Predictions of a model fitted to DFT (not simulated directly).

With ML-HSE06 hybrid DFT, we obtain for Y7Lu3WN12 [P61] an estimated band-gap energy of 1.89 eV. Calculations on Au$_3$Ag$_4$Al$_3$Y$_2$Ba [Immm] with ML-HSE06 hybrid DFT yield an estimated band-gap energy of 0.00 eV. With ML-HSE06 hybrid DFT, we obtain for V$_3$La$_2$BaO$_9$ [P$\bar{3}$c1] an estimated band-gap energy of 1.04 eV. Calculations on Fr3Ta2NbSi3Te5S10 [Pmm2] with ML-HSE06 hybrid DFT yield an estimated band-gap energy of 1.22 eV. With ML-HSE06 hybrid DFT, we obtain for YTbO$_3$ [R$\bar{3}$c] (remark: 4f levels left out) an estimated band-gap energy of 5.71 eV. With ML-HSE06 hybrid DFT, we obtain for Th$_2$YNdTe$_7$ [C2/m] (remark: 4f levels left out) an estimated band-gap energy of 1.41 eV. Calculations on C$_{16}$H$_{10}$I$_2$O$_2$ [C2/c] with ML-HSE06 hybrid DFT yield an estimated band-gap energy of 3.49 eV. Calculations on Mg2Al2S5 [P21] with ML-G0W0 with spin-orbit coupling yield an estimated band-gap energy of 5.37 eV. Calculations on HfIn$_3$Na$_3$S$_8$ [R$\bar{3}$m] with ML-HSE06 hybrid DFT yield an estimated band-gap energy of 2.50 eV. Calculations on BiLa$_2$K$_3$S$_6$ [C2/m] with ML-HSE06 hybrid DFT yield an estimated band-gap energy of 3.58 eV. With ML-HSE06 hybrid DFT, we obtain for K$_{10}$Au$_{12}$FN$_3$O [P2$_1$] an estimated band-gap energy of 1.01 eV. Calculations on Fe$_4$MnGe$_3$ [Amm2] with ML-HSE06 hybrid DFT yield an estimated band-gap energy of 0.00 eV. Calculations on Ge$_9$H$_{13}$Cl$_2$MgN$_3$ [P$\bar{1}$] with ML-HSE06 hybrid DFT yield an estimated band-gap energy of 2.86 eV. Calculations on Ru$_2$Si [Pnma] with ML-HSE06 hybrid DFT yield an estimated band-gap energy of 0.00 eV. Calculations on Ba$_2$UO$_{10}$V$_2$ [C2/m] with ML-HSE06 hybrid DFT yield an estimated band-gap energy of 4.14 eV. With ML-HSE06 hybrid DFT, we obtain for CeFr$_3$F$_6$ [P$\bar{4}$m2] an estimated band-gap energy of 2.97 eV. With ML-HSE06 hybrid DFT, we obtain for Eu$_2$KF$_8$ [C2/m] an estimated band-gap energy of 0.04 eV. With ML-HSE06 hybrid DFT, we obtain for NpLaRb$_2$Te$_4$ [P2$_1$] an estimated band-gap energy of 1.79 eV. With ML-HSE06 hybrid DFT, we obtain for Ra2Pb2O7 [Imma] an estimated band-gap energy of 0.49 eV. Calculations on K$_2$Si$_4$O$_9$ [P6$_3$/m] with ML-DD-r2SCANH with spin-orbit coupling yield an estimated band-gap energy of 9.17 eV. With ML-HSE06 hybrid DFT, we obtain for HgH10C6O2 [P21/c] an estimated band-gap energy of 4.32 eV. Calculations on MoNaAsS [P6$_3$mc] with ML-HSE06 hybrid DFT yield an estimated band-gap energy of 1.14 eV. With ML-HSE06 hybrid DFT, we obtain for ThS2 [C2/m] an estimated band-gap energy of 2.85 eV. With ML-HSEsol, we obtain for ordered Mg$_{0.125}$Zn$_{0.875}$In$_2$F$_4$ [C2/m] an estimated band-gap energy of 2.39 eV.